# Values estimated by a neural network for materials that may not exist (not simulated directly)

We ran ML-DFT-r2SCAN on Ba₃Cu₄Si₂ in Cmmm, No. 65 and found that its reflectance (dip in reflectance) is 38.1 %. We ran ML-DFT-r2SCAN on AlGa₂Ni₃ in P6̄m2, No. 187 and found that its reflectance (dip in reflectance) is 34.5 %.